These calculated values have been blurred a little, so none is exact

Vacancy-mediated Sc_Ca (V_Ca partner) in the -1 charge state in CaF2 (fluorite-type) was studied in approximate r2SCAN, where its long-range migration barrier (in all three dimensions) equals 2.53 eV.
Within approximate HSE06, In at a site normally held by Hf directly beside Sn on the Hf sublattice in monoclinic HfO2 is found to have a neutral complex dissociation energy of -0.06 eV.
The F_O-V_Sn pair in rutile SnO2 in P42/mnm was studied in approximate HSE06 (remark: the host may rearrange around F_O–v_Sn(0); F_O–v_Sn can rearrange into a lower defect; v_Sn(0) can rearrange into a lower defect; the host may rearrange around v_Sn(0); v_Sn can rearrange into a lower defect), where its binding energy in the neutral charge state equals 3.02 eV.
Within approximate HSE06, Li substituting for Al next to Sc replacing an Al atom in 2H-AlN is found to have a binding energy (positive if they attract) (Li_Al(-2) + Sc_Al(0) → Li_Al–Sc_Al(-2)) of 0.22 eV.
The 1NN complex of substitutional La on the Al site with Si substituting for Al in alpha-Al2O3 was studied in approximate HSE06, where its +3/+2 level, VBM-referenced equals -0.35 eV.
A nitrogen interstitial beside titanium on the silicon site in 4H-SiC in P63mc was studied in approximate HSE06 (remark: Ti_Si–N_i can rearrange into a lower defect), where its transition level for 0/-1 relative to the VBM equals 1.12 eV.
Within approximate HSE06, one La atom in place of a host Hf atom as a nearest neighbour of a single O vacancy in Hf0.5Zr0.5O2 in hafnia's polar orthorhombic form, with Hf and Zr in alternate (001) planes is found to have a binding energy (positive if they attract) (La_Hf(-1) + v_O(+1) → La_Hf–v_O(0)) of 1.39 eV.
Within approximate r2SCAN, Sb on interstitial sites, q = +3 in GaN (wurtzite) (remark: In r2SCAN another form that isn't compact lies up to 0.1 eV below the one that the barrier counts from) is found to have a rate-limiting migration barrier (within the (0 0 1) plane) of 1.6 eV.
A missing O atom beside Si on the Ga site in InGaZnO4 in P2/m (an ordered alloy) was studied in approximate HSE06, where its transition level for +3/+1 relative to the VBM equals 2.83 eV.
F migration by the vacancy mechanism in Ga2O3 in C2/m (β-phase, on O's site, paired with a vacancy of O, charge +3) was studied in approximate r2SCAN (remark: The guest and the vacancy have formal charges of one sign, so they may repel, and be kept together only by the definition), where its migration barrier (along [0 1 0]) equals 1.5 eV.
Within approximate HSE06, one Mg atom in place of a host Al atom with the Sr_La substitutional defect as its nearest neighbour in rhombohedral LaAlO3 in R-3c is found to have a neutral-state association energy of 0.38 eV.
The La_Zr-La_Zr complex in ZrSiO4 in I41/amd was studied in approximate HSE06, where its thermodynamic charge transition level (0/-1) from the valence band equals 0.22 eV.